Surrogate-model predictions

| Formula | Functional | Ideal work of separation [J/m2] |
|---|---|---|
| orthorhombic SrGa₂Te₄(010) on a rhombohedral MgAl₂Se₄(0001) substrate | ML-r2SCAN+rVV10 | 0.23 |